These calculated values have been blurred a little, so none is exact

crystal  space group  case  theory  remark  (+1/−2) defect level above the top of the valence band [eV]
cubic Sc2O3  Ia-3  Si on Sc's site next to a vacancy of Sc  approximate HSE06  the host may rearrange around Si_Sc–v_Sc(+1)  1.99